Compound, Functional, Unrelaxed separation energy per unit area [J/m2]
monolayer ZrNCl on CuZn(110), ML-r2SCAN+rVV10, 0.28
monolayer SnSe2 on Tl(0001), ML-r2SCAN+rVV10, 0.75
Zn(10-10)/1L arsenene contact, ML-r2SCAN+rVV10, 0.41
Bi(0001)/1L GaTe contact, ML-r2SCAN+rVV10, 0.23
Cu(100)/1L α-In2Se3 (tetrahedral In down) contact, ML-r2SCAN+rVV10, 0.85
Pd(110)/1L MoS2 contact, ML-r2SCAN+rVV10, 1.66
NbN(100)/1L TiS3 contact, ML-r2SCAN+rVV10, 2.42
Td-MoTe2/1L SnSe2 contact, ML-r2SCAN+rVV10, 0.26